Machine-learning estimates, not calculations

Compound  Theory  Remark  Work of separation W_sep [J/m2]
Si3N4(0001) (β-silicon nitride structure)/Co(0001) interface  ML-predicted r2SCAN+rVV10  this method failed its lab check  2.64
tetragonal ZrSiS(001)/tetragonal PbClF(001) stack  ML-predicted r2SCAN+rVV10  this method failed a lab check: work of separation  0.25
tetragonal Sn(100)/tetragonal CoGa3(111) stack  ML-predicted r2SCAN+rVV10  -  1.42
orthorhombic PtSi(100)/rhombohedral GaGeTe(0001) stack  ML-predicted r2SCAN+rVV10  this method failed a lab check: work of separation  0.42
hexagonal Pt2Si3(0001)/tetragonal V5Si3(100) stack  ML-predicted r2SCAN+rVV10  -  4.27
hexagonal Sc2O2S(0001)/cubic BeSe(111)A stack  ML-predicted r2SCAN+rVV10  -  1.83
hexagonal ScB2(11-20)/cubic LaH2(111) stack  ML-predicted r2SCAN+rVV10  -  2.03
tetragonal Ba2HfS4(001)/tetragonal BaHI(001) stack  ML-predicted r2SCAN+rVV10  -  0.39
cubic LaPb3(111)/cubic GeTe(111) stack  ML-predicted r2SCAN+rVV10  this method failed a lab check: work of separation  0.86
tetragonal NbIr(101)/cubic NaBr(110) stack  ML-predicted r2SCAN+rVV10  this method failed a lab check: work of separation  0.68
tetragonal NbIr(110)/orthorhombic NiGe(001) stack  ML-predicted r2SCAN+rVV10  -  3.74
orthorhombic ZrSi2(010)/rhombohedral KErS2(10-14) stack  ML-predicted r2SCAN+rVV10  this method failed a lab check: work of separation  1.16